{"compound": "Zn0.25Cd0.75S0.0625Se0.9375/In0.5Al0.4375Ga0.0625P0.8125Sb0.1875 heterojunction on a (110) Zn0.1875Mg0.8125Se substrate", "method": "ML-HSE06 with spin–orbit coupling", "predicted first layer's gap [eV]": 1.55}